Surrogate-model predictions

According to surrogate r2SCAN, In migration by the interstitial mechanism in ZnO in P63mc (wurtzite, charge +3) has an energy barrier for diffusion (excluding formation) of 1.08 eV.
At the estimated r2SCAN level, interstitial As in the +1 charge state in β-Ga2O3 shows a kinetic barrier to long-range diffusion of 0.55 eV.